Machine-learning estimates, not calculations

germanium, Zn-Te pair (ZnGe–TeGe) by ML-estimated HSE06 => association energy for neutral pair from neutral constituents (> 0 is attractive) 2.95 eV
zinc-blende SiGe, Sn-As pair (SnSi–AsSi), ordered alloy phase by estimated HSE06 => association energy for (As_Si-Sn_Si)[+1] formed from As_Si[+1] + Sn_Si[0] (> 0 is attractive) 0.01 eV